Compound  Space group  System  Theory  Result
Al<sub>4</sub>Ca<sub>3</sub>Mn<sub>3</sub>Te<sub>2</sub>O<sub>18</sub> (10-10) surface  P321, no. 150  -  ML-DFT-r2SCAN  ionization energy 5.29 eV
MnLa<sub>2</sub>SrO<sub>6</sub>  C2/c, no. 15  -  ML-r2SCAN+U  hole mass 4.3 m_e
Bi<sub>2</sub>CuSc  P4/nmm, no. 129  -  ML-DFT-r2SCAN  estimated band gap 0.00 eV
Pt<sub>3</sub>Sc  Pm-3m, no. 221  V<sub>Pt</sub><sup>×</sup> defect, at the Pt-rich extreme  ML-DFT-r2SCAN  formation energy 1.99 eV